| formula | symmetry | case | method | result |
|---|---|---|---|---|
| Ca$_3$Ni$_8$Zn | #160 | - | ML-r²SCAN | energy of cohesion 3.86 eV/atom |
| B$_2$CdCsFO$_6$Zn$_2$ | #163 | 300 K | ML-r²SCAN | lattice contribution to the thermal diffusivity 0.83 mm²/s |
| Mo3La20B6 | Imm2 | - | ML-r²SCAN | DOS at E$_F$ 0.85 per eV per atom |
| BaBi$_{12}$Rh$_4$ | #204 | - | ML-r²SCAN+rVV10 | imaginary part of the dielectric constant due to interband transitions at 5 eV 6.45 |
| Co$_6$PSb$_2$ | #119 | - | ML-r²SCAN | absorptance averaged over the solar spectrum in the opaque limit 42.6 % |
| Ba$_6$In$_2$Pt | #14 | - | ML-r²SCAN | mean atomic volume 46.2 Å³ per atom |
| AgIn$_2$PSe$_2$ | #119 | - | ML-r²SCAN+rVV10 | mean phonon frequency 150 cm^-1 |
| Al$_2$Ni$_2$V | #127 | - | ML-r²SCAN | abs. cross section per particle volume (small sphere in water, 400–700 nm) 14.5 μm²/μm³ |